Approximate values from a learned model for known or invented materials (not calculations):

When cubic CuSc<sub>5</sub>Se<sub>8</sub> (F-43m) is calculated with ML-r2SCAN+rVV10, the m*<sub>DOS</sub>,h is 5.2 mₑ.